Predictions of a model fitted to DFT for real and hypothetical materials:

Within ML-r2SCAN+rVV10 shifted to the HSE06 gap, monoclinic C8H14CoO12 (#5) is found to have a refractive index at 589 nm (along c) of 1.7.
Ba12In6Ga10Fe7Co4 (P63mc) was studied in ML-DFT-r2SCAN, where its universal anisotropy index equals 0.14.
hexagonal Ba-Ti-Al compound BaTi3Al2 (#191) was studied in ML-DFT-r2SCAN, where its longitudinal sound speed equals 5.5 km/s.
hexagonal Zr4AlPb2P2 (zirconium aluminum lead phosphide) (#194) was studied in ML-DFT-r2SCAN, where its states at Fermi level equals 0.43 per eV per atom.